Surrogate-model predictions

ML-predicted HSE06 run on zinc-blende SiC, defect pair of Nb at the C position and P at the Si position finished: binding energy (> 0 is attractive) for (Nb_{C}–P_{Si})⁺² formed from Nb_{C}⁺¹ + P_{Si}⁺¹ = -0.02 eV
surrogate HSE06 run on HfZrO4 (Pc), Cd on Hf's site next to N on O's site, an ordered alloy finished: binding energy (> 0 is attractive) for (Cd_{Hf}–N_{O})⁺³ formed from Cd_{Hf}⁻¹ + N_{O}⁺⁴ = 3.07 eV
ML-HSE06 run on GaAs, defect pair of W at the Ga position and Zr at the Ga position finished: binding energy (> 0 is attractive) for Fermi level at the valence band maximum = -0.71 eV
ML-predicted HSE06 run on GaP, defect pair of Re at the Ga position and Ti at the Ga position finished: binding energy (> 0 is attractive) for (Re_{Ga}–Ti_{Ga})⁰ formed from Re_{Ga}⁰ + Ti_{Ga}⁰ = 0.24 eV
ML-HSE06 run on Si2N2O (Cmc21), S on N's site next to interstitial Co finished: binding energy (> 0 is attractive) for (S_{N}–Co_{i})⁺³ formed from S_{N}⁺¹ + Co_{i}⁺² = -1.72 eV
surrogate HSE06 run on AlN, defect pair of Ga at the Al position and Mn at the Al position finished: binding energy (> 0 is attractive) for (Ga_{Al}–Mn_{Al})⁰ formed from Ga_{Al}⁰ + Mn_{Al}⁰ = 0.01 eV
ML-predicted HSE06 run on C (Fd-3m), Ba on C's site next to interstitial H finished: binding energy (> 0 is attractive) for (Ba_{C}–H_{i})⁻¹ formed from Ba_{C}⁻¹ + H_{i}⁰ = 3.83 eV
ML-predicted HSE06 run on alpha-Al2O3 (R-3c), Be on Al's site next to Ca on Al's site finished: binding energy (> 0 is attractive) for (Be_{Al}–Ca_{Al})⁺¹ formed from Be_{Al}⁺¹ + Ca_{Al}⁰ = 1.24 eV
ML-predicted HSE06 run on Si, defect pair of a Cl interstitial defect and a Ni interstitial defect finished: binding energy (> 0 is attractive) for (Cl_{i}–Ni_{i})⁰ formed from Cl_{i}⁰ + Ni_{i}⁰ = 0.32 eV
ML-estimated HSE06 run on polar orthorhombic HfO2 (Pca21, no. 29), defect pair of a Cu interstitial defect and a H interstitial defect finished: binding energy (> 0 is attractive) for Fermi level in the middle of the gap = 0.01 eV
ML-estimated HSE06 run on ZnO, defect pair of Cl at the O position and a Na interstitial defect finished: binding energy (> 0 is attractive) for Fermi level in the middle of the gap = -0.43 eV
estimated HSE06 run on GaN, defect pair of Br at the N position and Fe at the Ga position finished: binding energy (> 0 is attractive) for Fermi level at the conduction band minimum = 1.11 eV
estimated HSE06 run on ZnGaInO4 (P2/m, no. 10), defect pair of Ca at the Ga position and an O self-interstitial, atomically ordered alloy finished: binding energy (> 0 is attractive) for (Ca_{Ga}–O_{i})⁰ formed from Ca_{Ga}⁻¹ + O_{i}⁺¹ = 0.92 eV
ML-HSE06 run on GaSb, defect pair of a Ga-on-Sb antisite defect and P at the Ga position finished: binding energy (> 0 is attractive) for neutral pair from neutral constituents = 2.07 eV
ML-predicted HSE06 run on 2H-WSe2 (P63/mmc), Re on W's site next to interstitial Ni finished: binding energy (> 0 is attractive) for (Re_{W}–Ni_{i})⁺² formed from Re_{W}⁺¹ + Ni_{i}⁺¹ = -0.54 eV
ML-predicted HSE06 run on beta-Ga2O3 (C2/m, no. 12), defect pair of Li at the Ga position and a Ga self-interstitial finished: binding energy (> 0 is attractive) for Fermi level in the middle of the gap = 4.16 eV
estimated HSE06 run on alpha-quartz GeO2 (P3121, no. 152), defect pair of Al at the Ge position and B at the Ge position finished: binding energy (> 0 is attractive) for (Al_{Ge}–B_{Ge})⁰ formed from Al_{Ge}⁰ + B_{Ge}⁰ = 1.09 eV
ML-estimated HSE06 run on bixbyite In2O3, defect pair of Mo at the In position and a K interstitial defect finished: binding energy (> 0 is attractive) for neutral pair from neutral constituents = -0.3 eV
ML-HSE06 run on monoclinic ZrO2 (P21/c), vacancy of Zr next to a vacancy of Zr finished: binding energy (> 0 is attractive) for (V_{Zr}–V_{Zr})⁻³ formed from V_{Zr}⁻² + V_{Zr}⁻¹ = 1.4 eV
ML-HSE06 run on cubic BAs, defect pair of Sc at the B position and Si at the As position finished: binding energy (> 0 is attractive) for (Sc_{B}–Si_{As})⁻¹ formed from Sc_{B}⁰ + Si_{As}⁻¹ = -0.11 eV
estimated HSE06 run on hexagonal La2O3 (P-3m1, no. 164), defect pair of Si at the O position and a H interstitial defect finished: binding energy (> 0 is attractive) for Fermi level at the conduction band minimum = 0.14 eV
estimated HSE06 run on α-quartz SiO2 (P3221, no. 154), defect pair of As at the O position and N at the O position finished: binding energy (> 0 is attractive) for (As_{O}–N_{O})⁰ formed from As_{O}⁰ + N_{O}⁰ = 2.11 eV
estimated HSE06 run on CuAu-type In0.5Ga0.5As, defect pair of Fe at the In position and S at the As position, atomically ordered alloy finished: binding energy (> 0 is attractive) for (Fe_{In}–S_{As})⁰ formed from Fe_{In}⁻¹ + S_{As}⁺¹ = 0.54 eV